## CoTa$_8$ in I4/mmm, #139
ML-r²SCAN results
plasma frequency: 4.62 eV

## SrTaB3 in Cmcm, (131) surface
ML-r²SCAN results
WF: 2.95 eV

## ZnS$_{0.3125}$Se$_{0.5}$Te$_{0.1875}$/In$_{0.1875}$Al$_{0.0625}$Ga$_{0.75}$As grown on In$_{0.25}$Al$_{0.75}$As(001)
ML-HSE06 + spin-orbit coupling results
remark: this method failed a lab check
conduction-band edge of In$_{0.1875}$Al$_{0.0625}$Ga$_{0.75}$As above that of ZnS$_{0.3125}$Se$_{0.5}$Te$_{0.1875}$: -0.36 eV

## amorphous B$_{0.52}$Hf$_{0.48}$O$_{1.223}$N$_{0.345}$
ML-r²SCAN with HSE06's shift results
remark: a learned potential made the glass; this method failed a lab check
estimated band gap energy by the Tauc method: 4.44 eV

## crystalline Ru$_3$Nb electrode on a-ZrO$_2$
ML-r²SCAN results
remark: a learned potential made the glass
rigid work of separation: 2.80 J/m^2

## orthorhombic Ag$_8$GeS$_6$, interstitial H atom (H$_\text{i}$)
ML-r²SCAN with HSE06 band edges results
remark: further charges may be stable
(+/0) thermodynamic transition level above the valence band edge: 1.53 eV

## Ni$_{13}$Co$_8$B$_6$Sb$_2$ in Fm-3m, #225
ML-PBEsol results
estimated VBM–CBM gap: 0.00 eV

## TaZr$_3$N in Pm-3m, #221, (1 1 0) face
ML-r²SCAN results
E$_{surf}$: 2.21 J/m^2

## AlYSe$_3$ in Pnma, #62, neutral Se vacancy defect (Vac$_\text{Se}$), Se-rich regime
ML-r²SCAN results
E$_f$: 3.25 eV

## ordered Cd$_{0.5}$Zn$_{0.5}$GeN$_2$ in I-4, #82
ML-r²SCAN+rVV10 results
κ$_L$ (avg., isotopically pure, 300 K, r2SCAN-BTE): 35 W/(m K)

## amorphous Hf$_{0.43}$Li$_{0.29}$La$_{0.21}$Zr$_{0.07}$O$_{1.232}$N$_{0.152}$
ML-r²SCAN results
remark: a learned potential made the glass
dielectric constant κ (static): 19.8

## Ta$_3$N$_5$(110)/MgGeP$_2$(100)
ML-r²SCAN+rVV10 results
remark: this method failed a lab check
interface separation energy: 1.27 J/m^2